Machine-learning estimates, not calculations

monoclinic ZrO2, boron replacing a zirconium atom next to sulfur at an oxygen site by estimated HSE06 (remark: shallow levels aren't counted) => transition level above valence band (+5/+3) 1.13 eV
wurtzite GaN, Na on the Ga sublattice directly beside one Li atom in an interstitial position by ML-estimated HSE06 (remark: shallow levels aren't counted) => (+1/0) level measured from the valence band maximum 0.21 eV
β-Si3N4, complex of a Fe_Si substitution and Zn replacing a Si atom by estimated HSE06 (remark: shallow levels aren't counted) => thermodynamic charge transition level (0/-1) from the valence band 0.79 eV
alpha-SnO, S_O-V_Sn pair by ML-HSE06 (remark: shallow levels aren't counted) => transition level above valence band (-1/-2) 0.5 eV
crystalline InGaZnO4, with Ga and Zn ordered in rows, 1NN complex of the Li_Zn substitutional defect with substitutional Ta on the Zn site by ML-predicted HSE06 (remark: shallow levels aren't counted) => +2/+1 ionization level above the VBM 2.76 eV
bulk hexagonal BN, H interstitial next to F at a site normally held by N by estimated HSE06 (remark: shallow levels aren't counted) => E(+1/0) − E_VBM 4.21 eV
α-Al2O3 [R-3c], 1NN complex of substitutional Te on the O site with one Y atom in place of a host Al atom by ML-HSE06 (remark: shallow levels aren't counted) => (+3/+2) level measured from the valence band maximum 0.83 eV
polar orthorhombic HfO2, Nb replacing a Hf atom paired with Si in place of one O atom by ML-predicted HSE06 (remark: shallow levels aren't counted) => transition level above valence band (-1/-2) 4.62 eV
germanium, first-neighbour pair formed by C at a site normally held by Ge and one Ge atom in an interstitial position by ML-predicted HSE06 (remark: shallow levels aren't counted) => transition level above valence band (+2/0) 0.26 eV
4H-SiC, C_Si-Ga_C complex by ML-estimated HSE06 (remark: shallow levels aren't counted) => thermodynamic +2/+1 level above the valence band 0.27 eV
rutile TiO2, extra N atom between lattice sites and one Ga atom in place of a host Ti atom side by side by ML-estimated HSE06 (remark: shallow levels aren't counted) => 0/-1 charge-state transition energy above the VBM 1.94 eV
monoclinic Ga2O3, S on O's site next to interstitial Cr by estimated HSE06 (remark: shallow levels aren't counted) => energy of the +5/+4 transition above the valence band top 0.98 eV
α-quartz SiO2, lithium interstitial beside a carbon interstitial by ML-HSE06 (remark: shallow levels aren't counted) => energy of the 0/-1 transition above the valence band top 4.4 eV
HfSiO4 [I41/amd], nearest-neighbor pair of Si on the Hf site and F substituting for O by ML-HSE06 (remark: shallow levels aren't counted) => ε(-1/-3) above the valence band maximum 6.19 eV
diamond cubic Si, nearest-neighbor pair of a Zn_Si substitution and gold substituting for silicon by surrogate HSE06 (remark: shallow levels aren't counted) => transition level for -1/-2 relative to the VBM 1.11 eV
bixbyite In2O3 [Ia-3], Mn at an interstitial site paired with the Hf_In substitutional defect at nearest-neighbour distance by ML-estimated HSE06 (remark: shallow levels aren't counted) => +4/+3 level, VBM-referenced 0.9 eV
zinc-blende GaAs [F-43m], substitutional manganese on the gallium sublattice next to an oxygen atom occupying an arsenic site by surrogate HSE06 (remark: shallow levels aren't counted) => 0/-1 level, VBM-referenced 1.25 eV
w-AlN, interstitial Cl beside Sb at an Al site by ML-HSE06 (remark: shallow levels aren't counted) => ε(0/-1) referenced to the valence band edge 3.97 eV
hexagonal La2O3 [P-3m1], C on La's site next to Li on La's site by surrogate HSE06 (remark: shallow levels aren't counted) => transition level above valence band (-5/-7) 4.69 eV
tetragonal rutile SnO2, nearest-neighbour pair of the C-on-O substitution and Ga occupying one Sn site by estimated HSE06 (remark: shallow levels aren't counted) => transition level above valence band (+3/+1) 2.05 eV
cubic InP [F-43m], complex of F substituting for P and an I_P substitution by surrogate HSE06 (remark: shallow levels aren't counted) => +2/0 ionization level above the VBM 1.22 eV
cubic Sc2O3, substitutional Br on the O site immediately neighbouring F occupying one O site by estimated HSE06 (remark: shallow levels aren't counted) => transition level above valence band (+2/0) 4.74 eV
wurtzite BeO, vacant Be site beside Se on the O site by surrogate HSE06 (remark: shallow levels aren't counted) => +2/+1 charge-state transition energy above the VBM 1.2 eV
diamond (carbon), vanadium interstitial adjacent to the C self-interstitial by ML-predicted hybrid DFT (HSE06) (remark: shallow levels aren't counted) => (2+/+) charge transition level above the VBM 0.55 eV